Estimated by a model fitted to DFT

crystal & case & functional & pair binding energy (energy released on pairing) for ($\mathrm{B_{Si}}$-$\mathrm{F_{Si}}$)′ formed from $\mathrm{B_{Si}}$′ + $\mathrm{F_{Si}}^{×}$ [eV] \\
\hline
4H-SiC & nearest-neighbor $\mathrm{B_{Si}}$–$\mathrm{F_{Si}}$ pair & ML-predicted hybrid DFT (HSE06) & 0.62 \\